Properties predicted by machine learning for possibly hypothetical materials (not simulated directly)

BaZr2S5 (Pccn, #56) / ML-DFT-HSE06 / ε∞: 6.71
Sr7Ti2Nb4O21 (R-3m, #166) / ML-DFT-r2SCAN / ε∞: 4.94
Sr3La(CN2)2F5 (Cm, #8) / ML-DFT-HSE06 / ε∞: 2.91
barium metaniobate (Pbcn, #60) / ML-DFT-r2SCAN / ε∞: 4.21
ZnNiMnF6 (P312, #149) / ML-r2SCAN+U and HSE06 / ε∞: 2.36
AgClO4·H2O (C2/c, #15) / ML-DFT-r2SCAN / ε∞: 2.73
MgIr2O4 (Fd-3m, #227) / ML-DFT-r2SCAN / ε∞: 6.21
InScO3 (Pnma, #62) / ML-HSE06, on the structure from r2SCAN / ε∞: 4.26
YScTe3 (Pnma, #62) / ML-DFT-r2SCAN / ε∞: 10.4
K2SrGa2P2O10 (P-1) / ML-DFT-r2SCAN / ε∞: 2.54
BaMoO4 (P21/c) / ML-r2SCANh / ε∞: 3.21
ZnIn2SiN4 (Pc, #7) / ML-HSE06, on the structure from r2SCAN / high-frequency dielectric constant (HSE06): 5.47
K5YMg3F14 (P1, #1) / ML-DFT-HSE06 / ε∞: 1.96
AgZn6AlSn8(BO3)16 (P-1, #2) / ML-DFT-r2SCAN / ion-clamped dielectric constant (r²SCAN): 3.45
Na2ZrTeO6 (R3, #146) / ML-DFT-r2SCAN / ion-clamped dielectric constant (r²SCAN): 3.39
AlGeC6 (P63mc, #186) / ML-DFT-r2SCAN / ε∞: 5.40
TlAg(SO4)2 (C2/m, #12) / ML-DFT-r2SCAN / ε∞: 3.33
aluminum orthoborate (R-3c, #167) / ML-DFT-HSE06 / ε∞: 2.98
dibasic lead sulfate (Cmcm, #63) / ML-DFT-r2SCAN / ε∞: 4.10
CsNaTe (P4/nmm, #129) / ML-DFT-HSE06 / ε∞: 3.98
InGa2P3 (Cc, #9) / ML-DFT-r2SCAN / ion-clamped dielectric constant (r²SCAN): 9.5
CdCrRhO4 (Pbcn, #60) / ML-r2SCAN+U and HSE06 / ε∞: 5.55
KTiHSe2O7 (P21/m, #11) / ML-DFT-HSE06 / ε∞: 3.27
Li2As2SeCl6O5 (P21, #4) / ML-DFT-HSE06 / ε∞: 2.79
RbGdPdO3 (C2/m) / ML-DFT-r2SCAN / ε∞: 4.92
AsP2O7 (C2/c, #15) / ML-DFT-HSE06 / ε∞: 2.79
Bi7Fe3Ti3O21 (Cm, #8) / ML-r2SCAN+U and PBEsol+U / ε∞: 6.97
C12H8CuN6O7 (C2/c, #15) / ML-DFT-r2SCAN / ion-clamped dielectric constant (r²SCAN): 3.11
Na2ZnI4 (Pbam) / ML-DFT-r2SCAN / ion-clamped dielectric constant (r²SCAN): 3.75
FeHf2O5 (Cmcm, #63) / ML-PBEsol+U / ε∞: 4.22
ZnMn3O7·3H2O (R-3, #148) / ML-r2SCAN+U and HSE06 / ε∞: 4.50
CaMg3O4 (Pmmm, #47) / ML-DFT-HSE06 / ε∞: 3.13